Estimated by a model fitted to DFT

monoclinic HfO2 in P21/c, Li at an interstitial site and substitutional Nb on the Hf site side by side / surrogate HSE06 / binding energy for Nb_Hf(-1) + Li_i(0) → Nb_Hf–Li_i(-1): 0.37 eV
wurtzite GaN, F at an interstitial site with interstitial Cu as its nearest neighbour / surrogate HSE06 / reaction energy gain for Cu_i(+1) + F_i(0) → Cu_i–F_i(+1): 1.19 eV